A fitted model's guesses (not first-principles results).

With an ML model of a dielectric-dependent hybrid+SOC, we obtain for the junction between Sr0.5Pb0.5Hf0.5Ti0.5O3 and KNb0.25Ta0.75O3 grown on CaTiO3(001) (remark: this method failed a lab check) a band offset VBM(first layer) − VBM(second layer) of 1.4 eV. Calculations on amorphous SiO2/HfO2 with a mixed-oxide dipole layer (75% Eu, 25% Nb) with ML-r2SCAN meta-GGA (remark: a learned potential made the glass; this method failed a lab check; the HfO2 is largely crystalline) yield a shift in threshold voltage of -0.31 V.